According to ML-r2SCAN, amorphous La51Si40Ge9 oxynitride with 8% N (remark: a learned potential made the glass) has an ε(0) of 15.4. At the ML-r2SCAN level, LaCu2Ga [Fm-3m] shows a formation energy from the elements of -0.20 eV atom⁻¹.